Within ML-HSEsol, Mg6PdHf5I36 (P321) is found to have an E_form of -1.01 eV/atom. Ni₄B₂P (Pnma) was studied in ML-DFT-r2SCAN, where its predicted band-gap energy equals 0.00 eV. Within ML-DFT-r2SCAN, Fe2SnS4 (P2/m) is found to have a predicted band-gap energy of 0.00 eV. Within ML-r2SCAN+rVV10, cubic silicon(111) deposited on hexagonal tungsten mononitride (101̄2) (remark: this method failed a lab check) is found to have a work of separation (WoS) of 3.83 J/m2.